Machine-learning estimates, not calculations

{"formula": "Al (111) covered by NbB2 (0001)", "xc": "ML-r2SCAN+rVV10", "work of separation [J/m^2]": 4.05}
{"formula": "ThP (100) covered by Zr5Al3C (10-10)", "xc": "ML-r2SCAN+rVV10", "work of separation [J/m^2]": 1.8}
{"formula": "P4/mmm TiAl(001) on F-43m VFeSb(110)", "xc": "ML-r2SCAN+rVV10", "remark": "this method failed a lab check: work of separation", "work of separation [J/m^2]": 4.13}
{"formula": "BaCl2 (001) covered by PtSn2 (111)", "xc": "ML-r2SCAN+rVV10", "remark": "this method failed a lab check: work of separation", "work of separation [J/m^2]": 0.47}
{"formula": "K2PtCl6 (110) covered by VFeSb (110)", "xc": "ML-r2SCAN+rVV10", "work of separation [J/m^2]": 1.5}
{"formula": "Pnnm NiSb2(010) on P6/mmm YB2(10-10)", "xc": "ML-r2SCAN+rVV10", "work of separation [J/m^2]": 2.32}
{"formula": "TiN (001)/fluorite-type BaF2 (110)", "xc": "ML-r2SCAN+rVV10", "remark": "this method failed a lab check: a work of adhesion's change between two substrates", "work of separation [J/m^2]": 0.58}
{"formula": "P-31m Ta2N(0001) on Fd-3m YIr2(111)", "xc": "ML-r2SCAN+rVV10", "work of separation [J/m^2]": 4.69}
{"formula": "PdGe (101) covered by TaB2 (10-11)", "xc": "ML-r2SCAN+rVV10", "work of separation [J/m^2]": 2.24}
{"formula": "KNbO3 (100) covered by K2MgH4 (001)", "xc": "ML-r2SCAN+rVV10", "work of separation [J/m^2]": 0.32}
{"formula": "Al(111) on ZnF2(100) (rutile structure)", "xc": "ML-r2SCAN+rVV10", "remark": "this method has passed no lab check, and failed one on pairs that react", "work of separation [J/m^2]": 0.95}
{"formula": "NbP (001) covered by NiMnSb (100)", "xc": "ML-r2SCAN+rVV10", "work of separation [J/m^2]": 3.67}
{"formula": "WS2 (0001) covered by LaPt2 (110)", "xc": "ML-r2SCAN+rVV10", "remark": "this method failed a lab check: work of separation", "work of separation [J/m^2]": 1.03}
{"formula": "CdZnTe2 (100) [zincblende (110)] covered by AuSn4 (110)", "xc": "ML-r2SCAN+rVV10", "remark": "this method failed a lab check: work of separation", "work of separation [J/m^2]": 0.62}
{"formula": "RbAu (110) covered by CuAl2 (211)", "xc": "ML-r2SCAN+rVV10", "remark": "this method failed a lab check: work of separation", "work of separation [J/m^2]": 1.25}
{"formula": "ScF3 (100) covered by AgCuS (010)", "xc": "ML-r2SCAN+rVV10", "work of separation [J/m^2]": 0.6}
{"formula": "I4/mmm TiGa3(112) on R-3m Sr3P2O8(01-15)", "xc": "ML-r2SCAN+rVV10", "remark": "this method failed a lab check: work of separation", "work of separation [J/m^2]": 0.99}
{"formula": "Nb2C (011) covered by PtGe2 (010)", "xc": "ML-r2SCAN+rVV10", "work of separation [J/m^2]": 2.84}
{"formula": "P6/mmm SrPd5(11-21) on R-3c Ni3C(01-12)", "xc": "ML-r2SCAN+rVV10", "work of separation [J/m^2]": 3.54}
{"formula": "monoclinic Ga2O3 (100) covered by CrO2 (110)", "xc": "ML-r2SCAN+rVV10", "remark": "this method failed a lab check: work of separation", "work of separation [J/m^2]": 0.65}
{"formula": "TaB2 (0001) covered by Cr3C (010)", "xc": "ML-r2SCAN+rVV10", "work of separation [J/m^2]": 6.13}
{"formula": "ScTaO4 (110) covered by MgB2 (10-11)", "xc": "ML-r2SCAN+rVV10", "remark": "this method failed a lab check: work of separation", "work of separation [J/m^2]": 1.21}
{"formula": "NiSi (011) covered by Ni3B (010)", "xc": "ML-r2SCAN+rVV10", "work of separation [J/m^2]": 4.33}
{"formula": "Rh(111) on Sn-ended Ti2SnC(0001) (211 MAX structure)", "xc": "ML-r2SCAN+rVV10", "remark": "this method has passed no lab check, and failed one on pairs that react", "work of separation [J/m^2]": 3.75}
{"formula": "BaAg2 (112) covered by PdHg (101)", "xc": "ML-r2SCAN+rVV10", "work of separation [J/m^2]": 1.69}
{"formula": "FeGa3 (111) covered by Ti2AlN (0001)", "xc": "ML-r2SCAN+rVV10", "remark": "this method failed a lab check: work of separation", "work of separation [J/m^2]": 3.81}
{"formula": "Pd4S (001) covered by Ta3Al2C (100)", "xc": "ML-r2SCAN+rVV10", "work of separation [J/m^2]": 4.97}
{"formula": "Cd (0001)/C49-type HfSi2 (111)", "xc": "ML-r2SCAN+rVV10", "remark": "this method has passed no lab check, and failed one on pairs that react", "work of separation [J/m^2]": 1.31}
{"formula": "Zr5Al3C (0001) covered by Ni (111)", "xc": "ML-r2SCAN+rVV10", "work of separation [J/m^2]": 4.02}
{"formula": "P63/mmc Zr(10-10) on Pbcm PbO(100)", "xc": "ML-r2SCAN+rVV10", "remark": "this method failed a lab check: work of separation", "work of separation [J/m^2]": 1.53}
{"formula": "P21/m Bi2In4S9(100) on Fd-3m Ge(100)", "xc": "ML-r2SCAN+rVV10", "work of separation [J/m^2]": 0.66}
{"formula": "LaCuOS (102) covered by cubic ZnS (100)", "xc": "ML-r2SCAN+rVV10", "work of separation [J/m^2]": 0.95}